trigonal YGdRb$_2$Se$_4$ (P-3m1, no. 164)
functional: ML-r2SCAN+rVV10
electron mass (in the ab plane): 0.58 m_e